Fm-3m CaS(100) on R3m Ga3PO7(11-20) by ML-r2SCAN+rVV10 with HSE06 band edges -> valence band step from Ga3PO7 to CaS 2.0 eV
P21/c Sr2B2O5(001) on I4/mmm Ba2HfS4(001) by ML-r2SCAN+rVV10 with HSE06 band edges -> valence band step from Ba2HfS4 to Sr2B2O5 -1.8 eV
carbon(110) (Fd-3m)/calcium orthostannate (010) (Pbam) stack by ML-r2SCAN+rVV10 with HSE06 band edges -> valence band step from Ca2SnO4 to C 1.6 eV
Cs2HgO2(101) (I4/mmm)/lithium fluoride (100) (Fm-3m) stack by ML-r2SCAN+rVV10 with HSE06 band edges -> valence band step from LiF to Cs2HgO2 4.7 eV
P21/c TaON(11-1) on I-42d CuInS2(110) by ML-r2SCAN+rVV10 with HSE06 band edges -> valence band step from CuInS2 to TaON -1.6 eV
calcium metaniobate (110) (Pbcn)/silicon nitride (10-10) (P31c) stack by ML-r2SCAN+rVV10 with HSE06 band edges -> valence band step from Si3N4 to CaNb2O6 -2.3 eV
tin disulfide (0001) (P-3m1)/copper aluminum oxide (01-12) (R-3m) stack, fit 2 by ML-r2SCAN+rVV10 with HSE06 band edges -> valence band step from CuAlO2 to SnS2 -1.1 eV
lead telluride (100) (Fm-3m)/Ca4P2O(001) (I4/mmm) stack by ML-r2SCAN+rVV10 with HSE06 band edges -> valence band step from Ca4P2O to PbTe 0.5 eV
bismuth indate (100) (Pna21)/magnesium oxide (100) (Fm-3m) stack by ML-r2SCAN+rVV10 with HSE06 band edges -> valence band step from MgO to BiInO3 0.2 eV
BaAgSb(0001) (P63/mmc)/nickel ferrite (100) (Imma) [spinel (110)] stack by ML-r2SCAN+rVV10 with HSE06 band edges -> valence band step from NiFe2O4 to BaAgSb 1.7 eV
lanthanum nitride (100) (Fm-3m)/gallium arsenide (110) (F-43m) stack by ML-r2SCAN+rVV10 with HSE06 band edges -> valence band step from GaAs to LaN -0.3 eV
thorium disulfide (011) (Pnma)/zinc gallate (110) (Fd-3m) stack, fit 2 by ML-r2SCAN+rVV10 with HSE06 band edges -> valence band step from ZnGa2O4 to ThS2 2.3 eV
barium selenide (100) (Fm-3m)/thorium oxytelluride (001) (P4/nmm) stack by ML-r2SCAN+rVV10 with HSE06 band edges -> valence band step from ThOTe to BaSe 0.3 eV
cesium auride (100) (Pm-3m)/Hg3Sb2(0001) (P-3m1) stack by ML-r2SCAN+rVV10 with HSE06 band edges -> valence band step from Hg3Sb2 to CsAu -0.7 eV
ruthenium diantimonide (110) (Pnnm)/germanium selenide (100) (Pnma) stack by ML-r2SCAN+rVV10 with HSE06 band edges -> valence band step from GeSe to RuSb2 -0.1 eV
MgAs4(100) (P41212)/dicalcium silicate (010) (Pnma) stack by ML-r2SCAN+rVV10 with HSE06 band edges -> valence band step from Ca2SiO4 to MgAs4 2.9 eV
MgTe2O5(001) (Pbcn)/barium stannate (110) (Pm-3m) stack, fit 2 by ML-r2SCAN+rVV10 with HSE06 band edges -> valence band step from BaSnO3 to MgTe2O5 2.0 eV
bismuth diselenide (10-1) (C2/m)/barium titanate (100) (P4mm) stack by ML-r2SCAN+rVV10 with HSE06 band edges -> valence band step from BaTiO3 to BiSe2 2.4 eV
magnesium chloride (0001) (P-3m1)/calcium telluride (100) (Fm-3m) stack, fit 2 by ML-r2SCAN+rVV10 with HSE06 band edges -> valence band step from CaTe to MgCl2 -4.6 eV
aluminum phosphide (110) (F-43m)/antimony trisulfide (100) (Pnma) stack by ML-r2SCAN+rVV10 with HSE06 band edges -> valence band step from Sb2S3 to AlP 0.2 eV
potassium chloride (110) (Fm-3m)/lanthanum disilicate (011) (P21/c) stack, fit 2 by ML-r2SCAN+rVV10 with HSE06 band edges -> valence band step from La2Si2O7 to KCl -0.7 eV
Mg4Nb2O9(0001) (P-3c1)/copper(I) iodide (10-10) (P63mc) stack by ML-r2SCAN+rVV10 with HSE06 band edges -> valence band step from CuI to Mg4Nb2O9 -2.2 eV
aluminum phosphide (110) (F-43m)/potassium azide (001) (I4/mcm) stack by ML-r2SCAN+rVV10 with HSE06 band edges -> valence band step from KN3 to AlP 1.5 eV
SmSF(001) (P4/nmm)/calcium oxide (100) (Fm-3m) stack by ML-r2SCAN+rVV10 with HSE06 band edges (remark: 4f levels left out) -> valence band step from CaO to SmSF -1.1 eV
P4/nmm PrOBr(001) on Pa-3 RuTe2(100) by ML-r2SCAN+rVV10 with HSE06 band edges (remark: 4f levels left out) -> valence band step from RuTe2 to PrOBr -2.2 eV
magnesium fluoride (100) (P42/mnm)/CaIn2P2(0001) (P63/mmc) stack, fit 2 by ML-r2SCAN+rVV10 with HSE06 band edges -> valence band step from CaIn2P2 to MgF2 -6.9 eV
Hg2GeSe4(001) (I-4)/ruthenium diarsenide (010) (Pnnm) stack, fit 3 by ML-r2SCAN+rVV10 with HSE06 band edges -> valence band step from RuAs2 to Hg2GeSe4 -0.2 eV
strontium pyroniobate (010) (Cmc21)/carbon(100) (Fd-3m) stack, fit 3 by ML-r2SCAN+rVV10 with HSE06 band edges -> valence band step from C to Sr2Nb2O7 -2.4 eV
tetraindium triselenide (100) (Pnnm)/strontium titanate (100) (Pm-3m) stack by ML-r2SCAN+rVV10 with HSE06 band edges -> valence band step from SrTiO3 to In4Se3 2.7 eV
barium fluoride (110) (Fm-3m)/BaSiN2(010) (Cmce) stack by ML-r2SCAN+rVV10 with HSE06 band edges -> valence band step from BaSiN2 to BaF2 -5.7 eV
Fm-3m Xe(100) on Fm-3m Li2S(110) by ML-r2SCAN+rVV10 with HSE06 band edges -> valence band step from Li2S to Xe -2.5 eV
dysprosium oxide (110) (Ia-3)/calcium peroxide (001) (I4/mmm) stack by ML-r2SCAN+rVV10 with HSE06 band edges (remark: 4f levels left out) -> valence band step from CaO2 to Dy2O3 -0.1 eV